Machine-learning estimates, not calculations

ML-HSE06 run on C-type yttrium sesquioxide, magnesium on the yttrium site next to lithium at an interstitial site finished: pair binding energy (neutral pair from neutral constituents, > 0 is attractive) = 5.16 eV
ML-estimated HSE06 run on periclase (magnesium monoxide), phosphorus on the magnesium site next to fluorine at an interstitial site finished: pair binding energy (neutral pair from neutral constituents, > 0 is attractive) = 5.42 eV
surrogate HSE06 run on indium gallium zinc oxide in P2/m, indium-on-zinc antisite next to lanthanum on the indium site, ordered mixed crystal finished: pair binding energy (neutral pair from neutral constituents, > 0 is attractive) = 0.03 eV
estimated HSE06 run on hafnium(IV) oxide in Pca21, tin on the hafnium site next to an oxygen interstitial finished: pair binding energy (EF at midgap, > 0 is attractive) = 0.2 eV
surrogate HSE06 run on monoclinic ZrO2 in P21/c, Al on Zr's site next to interstitial Fe finished: pair binding energy (EF at midgap, > 0 is attractive) = 1.02 eV
estimated HSE06 run on wurtzite GaN in P63mc, B on Ga's site next to K on Ga's site finished: pair binding energy ((B_{Ga}–K_{Ga}) (q = 0) formed from B_{Ga} (q = 0) + K_{Ga} (q = 0), > 0 is attractive) = 1.22 eV
ML-predicted HSE06 run on bixbyite diindium trioxide in Ia-3, hafnium on the indium site next to tin on the indium site finished: pair binding energy (EF at midgap, > 0 is attractive) = -0.34 eV
ML-predicted HSE06 run on 4H-carborundum, tantalum on the silicon site next to fluorine at an interstitial site finished: pair binding energy ((Ta_{Si}–F_{i}) (q = 0) formed from Ta_{Si} (q = +1) + F_{i} (q = -1), > 0 is attractive) = 1.13 eV
estimated HSE06 run on hexagonal La2O3 in P-3m1, C on O's site next to Ti on La's site finished: pair binding energy ((C_{O}–Ti_{La}) (q = -2) formed from C_{O} (q = -2) + Ti_{La} (q = 0), > 0 is attractive) = 0.73 eV
ML-HSE06 run on Cu2O in Pn-3m, Hf on Cu's site next to N on O's site finished: pair binding energy (neutral pair from neutral constituents, > 0 is attractive) = 2.05 eV
estimated HSE06 run on θ-aluminum(III) oxide, arsenic on the oxygen site next to phosphorus on the oxygen site finished: pair binding energy ((As_{O}–P_{O}) (q = 0) formed from As_{O} (q = 0) + P_{O} (q = 0), > 0 is attractive) = 2.04 eV
ML-predicted HSE06 run on beta-trisilicon tetranitride in P63/m, bromine on the nitrogen site next to iron on the silicon site finished: pair binding energy ((Br_{N}–Fe_{Si}) (q = -2) formed from Br_{N} (q = 0) + Fe_{Si} (q = -2), > 0 is attractive) = 1.2 eV
ML-estimated HSE06 run on wurtzite aluminium nitride, niobium on the aluminum site next to scandium on the aluminum site finished: pair binding energy (EF at the VBM, > 0 is attractive) = 0.09 eV
ML-predicted HSE06 run on HfZrO4 in Pc, Sc on Hf's site next to Ta on Zr's site, an ordered alloy finished: pair binding energy (EF at the CBM, > 0 is attractive) = -0.34 eV
surrogate HSE06 run on 2H-MoS2 in P63/mmc, Si on Mo's site next to interstitial O finished: pair binding energy ((Si_{Mo}–O_{i}) (q = 0) formed from Si_{Mo} (q = 0) + O_{i} (q = 0), > 0 is attractive) = 0.58 eV
ML-predicted HSE06 run on zinc-blende Si0.5Ge0.5, phosphorus on the germanium site next to cobalt at an interstitial site, ordered mixed crystal finished: pair binding energy ((P_{Ge}–Co_{i}) (q = 0) formed from P_{Ge} (q = +1) + Co_{i} (q = 0) + e⁻, > 0 is attractive) = 0.34 eV